Estimated by a model fitted to DFT

formula	theory	remark	work of separation [J/m²]
film of monoclinic CuAl (101̄) on zircon-type TbVO₄ (110)	ML-estimated r2SCAN+rVV10	this method failed a lab check: work of separation	1.37
film of tetragonal Co₂B (101) on hexagonal PdTe (101̄0)	ML-estimated r2SCAN+rVV10	-	2.04
P4/nmm TaMoN(001) on Pa-3 PdAs2(100)	ML-estimated r2SCAN+rVV10	-	1.99
film of hexagonal Tm (0001) on orthorhombic IrSi (101)	ML-estimated r2SCAN+rVV10	-	4.02
film of B2 TbMg (110) on fcc Pt (100)	ML-estimated r2SCAN+rVV10	-	4.97
Cmcm SrSn(010) on P6/mmm TiB2(10-12)	ML-estimated r2SCAN+rVV10	-	1.64
Bi (0001)/NbSi₂ (0001) interface	ML-estimated r2SCAN+rVV10	this method has passed no lab check, and failed one on pairs that react	1.29
C2/m Ni3Sn4(001) on Fm-3m PmPo(100)	ML-estimated r2SCAN+rVV10	-	1.39
P4/mmm TiAlN2(001) [rock salt (100)] on I4/mmm Pt2Si(101)	ML-estimated r2SCAN+rVV10	-	2.65
Pm-3m TiTc(110) on R-3m KLaTe2(01-12)	ML-estimated r2SCAN+rVV10	this method failed a lab check: work of separation	1.29
Pm-3m HfRu(110) on I4/m Nb5Se4(110)	ML-estimated r2SCAN+rVV10	-	2.25
film of C49 ZrSi₂ (010) on P-AuBr (001)	ML-estimated r2SCAN+rVV10	this method failed a lab check: work of separation	1.63
film of 4H-CdBr₂ (0001) [4H polytype] on emplectite BiCuS₂ (100)	ML-estimated r2SCAN+rVV10	-	0.27
Pd(001) on ZnTiO3(10−14) (ilmenite structure)	ML-estimated r2SCAN+rVV10	this method failed a lab check: a work of adhesion's change between two substrates	1.24
film of marcasite-type CuSe₂ (010) on orthorhombic AlGaN₂ (110) [wurtzite (10-10)]	ML-estimated r2SCAN+rVV10	this method failed a lab check: work of separation	1.16
film of monoclinic HfSe₃ (001) on TiO₂ (112) [I4₁/amd]	ML-estimated r2SCAN+rVV10	-	0.25
film of orthorhombic Ir₃Si₄ (100) on trigonal TiS₂ (0001)	ML-estimated r2SCAN+rVV10	this method failed a lab check: work of separation	1.24
film of β-W (100) on pyrochlore Ca₂Ta₂O₇ (100)	ML-estimated r2SCAN+rVV10	this method failed a lab check: work of separation	2.3
Pm-3m HoTl(100) on Im-3m W(110)	ML-estimated r2SCAN+rVV10	-	3.54
Pmmn Cu3Sn(021) on P6/mmm LaCu2(10-11)	ML-estimated r2SCAN+rVV10	-	2.38
film of marcasite-type CuSe₂ (010) on hexagonal WC (101̄0)	ML-estimated r2SCAN+rVV10	-	1.4
film of cubic CaO (100) on cubic RbF (100)	ML-estimated r2SCAN+rVV10	-	0.33
film of hexagonal Cr₂AlC (0001) on trigonal HfS₂ (0001)	ML-estimated r2SCAN+rVV10	this method failed a lab check: work of separation	1.69
film of orthorhombic ScGe (111) on hexagonal Zr₅Si₃ (101̄0)	ML-estimated r2SCAN+rVV10	-	3
film of trigonal GeO₂ (101̄0) on monoclinic HfZrO₄ (102) [ferroelectric hafnia (210)]	ML-estimated r2SCAN+rVV10	-	2.89
AgMg(110) on Sn-ended Ti2SnC(0001) (211 MAX structure)	ML-estimated r2SCAN+rVV10	this method has passed no lab check, and failed one on pairs that react	1.77
film of cubic antiperovskite Ca₃PN (100) on cubic CsBr (110)	ML-estimated r2SCAN+rVV10	-	0.38
film of rhombohedral CaCN₂ (011̄2) on orthorhombic perovskite NaMgF₃ (010)	ML-estimated r2SCAN+rVV10	-	0.87
film of cubic Mo₃Ga (100) on pyrochlore Bi₂Ru₂O₇ (110)	ML-estimated r2SCAN+rVV10	-	3.89
Fm-3m Co2MnSi(111) on Fm-3m RbF(100)	ML-estimated r2SCAN+rVV10	this method failed a lab check: work of separation	0.48
film of hexagonal Sc₅Ge₃ (101̄0) on cubic BAs (110)	ML-estimated r2SCAN+rVV10	this method failed a lab check: work of separation	2.6
film of cubic SrZrO₃ (110) on cubic Ge (100)	ML-estimated r2SCAN+rVV10	-	1.13